Estimated by a model fitted to DFT

hexagonal niobium nitride (10-10) grown on molybdenum(100) by ML-estimated r²SCAN+rVV10 => interfacial work of separation 3.6 J/m²
P21/m TiS3(10-1) on Pmmm KAuO2(011) by ML-estimated r²SCAN+rVV10 => interfacial work of separation 0.48 J/m²
Fm-3m VH2(110) on P-3m1 Ti2O(0001) by ML-estimated r²SCAN+rVV10 => interfacial work of separation 3.9 J/m²
Pnma FeB(110) on P63/mmc Mg(0001) by ML-estimated r²SCAN+rVV10 => interfacial work of separation 1.77 J/m²
Ti2AlN(0001) grown on LaMg2(111) by ML-estimated r²SCAN+rVV10 => interfacial work of separation 2.78 J/m²
C2/c Cu6Sn5(100) on P-6m2 ZrTe(10-11) by ML-estimated r²SCAN+rVV10 => interfacial work of separation 2.05 J/m²
Zr2Ni(211) grown on titanium(0001) by ML-estimated r²SCAN+rVV10 => interfacial work of separation 3.96 J/m²
P42/mnm CoGa3(001) on R-3m CuCrO2(1-102) by ML-estimated r²SCAN+rVV10 (remark: this method failed a lab check: work of separation) => interfacial work of separation 1.53 J/m²
I4/mcm TiSb2(110) on P63/mmc K3P(10-10) by ML-estimated r²SCAN+rVV10 (remark: this method failed a lab check: work of separation) => interfacial work of separation 0.79 J/m²
titanium(0001) grown on scandium monosilicide (001) by ML-estimated r²SCAN+rVV10 => interfacial work of separation 3.29 J/m²
I-42d CuAlSe2(103) on Cmcm BaPdS2(010) by ML-estimated r²SCAN+rVV10 => interfacial work of separation 0.64 J/m²
YbIn(111) grown on YbHg(111) by ML-estimated r²SCAN+rVV10 => interfacial work of separation 2.27 J/m²
V3S(101) grown on ditantalum nitride (10-10) by ML-estimated r²SCAN+rVV10 => interfacial work of separation 4.18 J/m²
titanium(10-10) grown on dicalcium silicide (100) by ML-estimated r²SCAN+rVV10 (remark: this method failed a lab check: work of separation) => interfacial work of separation 2.13 J/m²
Pnma IrGe(011) on Fm-3m Fe3Al(100) by ML-estimated r²SCAN+rVV10 => interfacial work of separation 3.83 J/m²
P6/mmm ThIr5(0001) on P63/m LaBr3(10-10) by ML-estimated r²SCAN+rVV10 (remark: this method failed a lab check: work of separation) => interfacial work of separation 0.8 J/m²